Machine-learning estimates, not calculations

| Formula | Theory | Remark | Result |
|---|---|---|---|
| Ru₂Si(100)/praseodymium aluminate (112̄0) | estimated r2SCAN+rVV10 | this method failed a lab check: work of separation | work of interfacial separation 1.9 J/m² |
| Im-3m Ta(110) on R-3m KBiS2(11-20) | estimated r2SCAN+rVV10 | this method failed a lab check: work of separation | work of interfacial separation 2.49 J/m² |
| NbRu(110)/titanium nitride (100) | estimated r2SCAN+rVV10 | - | work of interfacial separation 3.03 J/m² |
| Pb(001) on Ta-ended Ta2N(10−11) (ε-Fe2N structure) | estimated r2SCAN+rVV10 | this method has passed no lab check, and failed one on pairs that react | work of separation (WoS) 2.7 J/m² |